ML estimates (not first-principles results):

Ag1 P2 Sb2 Sr3(001) slab (No. 115) by ML-r2SCAN → surface energy σ 0.47 J m⁻²
ordered PdSe₀.₅S₁.₅(130) slab (No. 4) by ML-r2SCAN → surface energy σ 0.44 J m⁻²
Cr2 Mn5 N2(0001) slab (No. 164) by ML-r²SCAN+rVV10 → surface energy σ 1.94 J m⁻²
B2 Mg1 Re1(013) slab (No. 38) by ML-r2SCAN → surface energy σ 2.02 J m⁻²
Y3Au8Al3 (C2/m), (100) surface by ML-r2SCAN → surface energy σ 1.15 J m⁻²
La2NiH6 (Fm-3m), (110) surface by ML-r2SCAN → surface energy σ 0.89 J m⁻²
Cs1 Ga1 Te2(110) slab (No. 71) by ML-r2SCAN → surface energy σ 0.12 J m⁻²
Ag3 As4 La3(211) slab (No. 220) by ML-r²SCAN+rVV10 → surface energy σ 1.11 J m⁻²
P2 Pd3 Sc3 Se5(11-20) slab (No. 187) by ML-PBEsol → surface energy σ 0.75 J m⁻²
TaCrC2 (P63/mmc), (20-23) surface by ML-r2SCAN → surface energy σ 2.41 J m⁻²
ordered Cs₂GeSe₁.₅S₀.₅(101) slab (No. 1) by ML-r²SCAN+rVV10 → surface energy σ 0.24 J m⁻²
Li4 Se4 Th1(20-1) slab (No. 12) by ML-r²SCAN+rVV10 → surface energy σ 0.37 J m⁻²